These calculated values have been blurred a little, so none is exact

In2O3 (Ia-3), interstitial As diffusion, bixbyite, charge +3
functional: approximate r2SCAN
migration enthalpy (in all three dimensions): 1.13 eV

Si, -1 state of As on the Si site paired with a Si vacancy, diamond-cubic, unpaired electrons: 2
functional: approximate r2SCAN
remark: If the spin changes on the way, to 0 unpaired electrons, the barrier in r2SCAN could be as low as 1.15 eV; If the spin changes on the way, to 0 unpaired electrons, the barrier in HSE06 could be as low as 1.19 eV
migration energy (in all three dimensions): 1.48 eV

ZnS (F-43m), Co in interstitial configuration, q = +1, zinc-blende, unpaired electrons: 2
functional: approximate r2SCAN
rate-limiting migration barrier (in all three dimensions): 0.07 eV

ZnSe (F-43m), Cu(i) in the +1 charge state, zinc-blende
functional: approximate r2SCAN
kinetic barrier to long-range diffusion (in all three dimensions): 0.37 eV

Ag (Fm-3m), In hopping via vacancies, fcc, on Ag's site, paired with a vacancy of Ag
functional: approximate r2SCAN
long-range migration barrier (in all three dimensions): 0.67 eV

YF3 (Pnma), Ca interstitial carrying total charge +2, orthorhombic
functional: approximate r2SCAN
long-range migration barrier (along [0 1 0]): 1.73 eV

orthorhombic Si2N2O, Pd atom at an interstitial site in charge state 0
functional: approximate r2SCAN
migration energy (along [0 0 1]): 0.35 eV

InP (F-43m), substitutional Sc on the In sublattice diffusing with a In vacancy with charge -3, zinc-blende
functional: approximate r2SCAN
activation energy for migration (in all three dimensions): 1.71 eV